Estimates, from a fitted model

Worth remembering: LuPt2B2C has an ML-estimated elastic constant C33 of 310 GPa.